crystal  symmetry  case  functional  surface energy [J/m2]
FrY(SeO4)2  P-3  (10-10) surface  ML-r2SCAN  0.37
(0001) BiAl2CrO6 surface  R3  -  ML-r2SCAN+U  1.03
(11-1) Pt2GeO6 surface  P21/c  -  ML-r2SCAN  1.51
(001) Mg7Cu2Mn7O16 surface  P-42m  -  ML-r2SCAN+U  0.93
(0001) CoSc4 surface  P3121  -  ML-r2SCAN  1.32
(110) Pd3AlSe4 surface  I-42m  -  ML-r2SCAN  0.53
(100) InTi3N5 surface  P2/m  -  ML-r2SCAN  1.03
Fr2Al2O(PO4)2  P-1  (1-11) surface  ML-r2SCAN  0.45
(120) Sr6BeTi4Al surface  P21  -  ML-r2SCAN  0.53
(311) Ra2InSbO6 surface  Fm-3m  -  ML-r2SCAN+U  1.32
(010) Sr2P2TeO9 surface  P-1  -  ML-r2SCAN  0.51
BaSnSb2  I4/mcm  (111) surface  ML-r2SCAN+rVV10  0.60
Mg6Nb5N7  Pmn21  (210) surface  ML-r2SCAN  1.63
(10-12) PdVSe4 surface  P63/mmc  -  ML-r2SCAN+rVV10  0.49
(01-18) Mn2NiNb2O8 surface  R3m  -  ML-r2SCAN  1.02
(100) InCuSeS surface  C2  -  ML-r2SCAN+rVV10  0.60
AuBe3  I4/mmm  (211) surface  ML-r2SCAN  1.56
(211) Cu7Se4 surface  P-43m  -  ML-r2SCAN+rVV10  0.52
(100) PtPb2 surface  Fm-3m  -  ML-r2SCAN  0.58
LiCaAsO4  P31c  (11-20) surface  ML-r2SCAN  0.88
(130) Ra4Sb4Se11 surface  Pnnm  -  ML-r2SCAN+rVV10  0.44
TlNi2S4  Fd-3m  (100) surface  ML-r2SCAN  0.41
(10-1) Fe5O9 surface  P-1  -  ML-r2SCAN+rVV10  1.07
(100) Sc3Co4Pd2In2Ag surface  Immm  -  ML-r2SCAN+rVV10  1.77